Q: What does ML-r²SCAN+rVV10 give for amorphous Ge47In28Se25 (remark: a learned potential made the glass)?
A: The modulus of elasticity in tension is 52.4 GPa.

Q: What does ML-r²SCAN+rVV10 give for C17H16ClN2O2P (space group P-1, #2)?
A: The effective mass of electrons is 8.1 m0.